{"compound": "amorphous Sc0.9Lu0.1O1.5 on GaAs", "method": "ML-r2SCAN with hybrid band edges", "remark": "a learned potential made the glass; this method failed a lab check", "conduction band discontinuity (Sc0.9Lu0.1O1.5 minus GaAs) [eV]": 1.99}